Estimated by a model fitted to DFT

Compound; Space group; System; Method; Result
Cu2O; Pn-3m; Fe interstitial in the +2 charge state, cuprite; ML-r2SCAN; migration barrier 0.52 eV
YF3; Pnma; migration of interstitial Re, orthorhombic, charge +3; estimated HSE06; diffusion barrier 2.19 eV
MgO; Fm-3m; Pt in interstitial configuration with charge +1, rock-salt; estimated r2SCAN; long-range migration barrier 0.76 eV
Y2O3; -; W(i)(0), bixbyite; ML-r2SCAN; energy barrier for diffusion (excluding formation) 1.93 eV